Properties predicted by machine learning for materials that may not exist (not calculations)

* W(SeO3)(SeO4) (space group P3), neutral O vacancy, O-rich: ML-r2SCAN+U formation energy 1.91 eV
* GaP0.125As0.875/Ga0.625In0.375P heterojunction, pseudomorphic on GaAs(001): ML-HSE06 + SOC (remark: this method failed a lab check) valence band discontinuity ΔE_v (positive if higher in GaAs0.875P0.125) 0.39 eV